Estimated by a model fitted to DFT

| Compound | Theory | Work of separation [J/m²] |
|---|---|---|
| P4₂/mnm V₈N(100) on Fm3̄m Ag(110) | ML-r²SCAN+rVV10 | 2.92 |